Estimates, from a fitted model

# ML-estimated thermal conductivity [W/(m K)]; ML-estimated highest phonon frequency [cm⁻¹]; ML-estimated formation enthalpy [eV/atom]; ML-estimated average atomic volume [Å³]; ML-estimated thermal expansion coefficient α [10⁻⁶/K]
K2Si2Zn3Se8 | 1.0 455 -0.95 26.5 18.2
Tm0.98Tb0.02Cd3 | 35 154 -0.30 22.7 18.7
RbAg2I2.4Br0.6 | 0.13 162 -0.82 36.3 34.3
As2Ca3Mg15RbSb13 | 1.3 278 -0.63 27.6 18.7
AlCa3Ga4Sb7 | 1.9 302 -0.55 27.8 12.9
CuIn | 78 211 -0.07 17.74 18.6
CoSbSc | 4.6 268 -0.75 18.05 12.1
CaZnBi | 1.9 211 -0.57 26.8 18.7
Ti0.8Al0.2B2 | 55 918 -0.88 8.67 8.2
NiScSr (space group F-43m) | 12 232 -0.19 27.0 16.4
As2BK3 (space group P21/c) | 1.6 1000 -0.44 31.4 30.3
AsRuZn | 9 284 -0.31 15.14 13.1
ZnCo10P3 | 2.2 435 -0.36 11.32 12.7
S5Ti | 2.9 541 -0.75 20.9 15.1
Cd0.98Zn0.02Te | 3.7 156 -0.51 33.1 5.2
Ba5GaSb2 | 0.59 136 -0.86 40.8 19.4